At the ML-r2SCAN meta-GGA level, CaNb14Ni3 (I4/mmm) shows a shear modulus of 46.4 GPa.

At the ML-r2SCAN meta-GGA level, Ca$_{15}$OsO$_{16}$ (No. 229) shows a shear modulus of 82 GPa.

According to ML-r2SCAN meta-GGA, ordered SrPt$_{2}$In$_{0.5}$Al$_{1.5}$ (No. 35) has a shear modulus of 26.1 GPa.

According to ML-r²SCAN+U, Co$_{2}$In$_{2}$O$_{7}$ (No. 227) has a shear modulus of 110 GPa.